# A fitted model's guesses for materials that may not exist

Calculations on MgHf3N4 (0001) in R-3m, #166 with an ML model of the study of adsorption in HSE06 (starting from r²SCAN's structures) yield a hydrogen adsorption energy calculated with the HSE06 hybrid functional of -0.96 eV.
Calculations on Mg3NbSbO8 in Cm with ML-DFT (r2SCAN) (remark: without LO-TO splitting) yield a highest Γ-point phonon frequency of 816 1/cm.
With ML-r²SCAN+rVV10, we obtain for a PrMg2 (111)/La2GeI2 (0001) stack (remark: this method failed a lab check) a work of separation per unit area of 0.66 J/m².
With ML-DFT (r2SCAN), we obtain for SrCa2P3Pd6 in Pmm2 an estimated band gap of 0.00 eV.